Q: What does ML-r2SCAN+rVV10 give for cubic CaO(100) covered by orthorhombic Mo2C(010) (remark: this method failed a lab check)?
A: The work of separation is 1.45 J/m².

Q: What does ML-RPBE give for the rhombohedral CsCu4Sn2 (11-26) surface [R-3m, rhombohedral]?
A: The adsorption energy of N by RPBE is 1.00 eV.

Q: What does ML-r²SCAN give for the monoclinic Ge2O7Tl2 (001) surface [C2/m, monoclinic]?
A: The ionization potential is 7.50 eV.

Q: What does ML-r²SCAN give for rhombohedral LaO6Y3 [R-3, rhombohedral]?
A: The bulk modulus is 136 GPa.

Q: What does ML-HSE give for monoclinic Li3Np2S6Sc [C2/m, monoclinic]?
A: The estimated band gap is 1.18 eV.

Q: What does ML-HSE give for Cd7F12Cl2 [P-6]?
A: The estimated band gap is 4.51 eV.

Task: estimate the ML-r²SCAN result for Sc5IrAu4 [P4/mmm].
Answer: estimated band gap 0.00 eV

Q: What does ML-r²SCAN give for the (110) surface of ThSi2O6 [C2/c]?
A: The ionization potential is 7.11 eV.